Properties predicted by machine learning for known or invented materials

Calculations on Ba2ErFeO6 [Fm-3m, #225] (300 K) with ML-r2SCAN+U yield a heat-capacity-weighted anharmonic linewidth-to-frequency ratio in percent of 1.52. Calculations on SrSnLaAsO6 [Pc, #7] (300 K) with ML-r2SCAN meta-GGA yield a heat-capacity-weighted anharmonic linewidth-to-frequency ratio in percent of 4.82. With ML-r2SCAN+U, we obtain for Sr3Ni3MnO8 [R-3m] (at 300 K) a heat-capacity-weighted anharmonic linewidth-to-frequency ratio in percent of 2.31. With ML-r2SCAN meta-GGA, we obtain for BaAg6O4 [Pnna, #52] (300 K) a heat-capacity-weighted anharmonic linewidth-to-frequency ratio in percent of 6.10.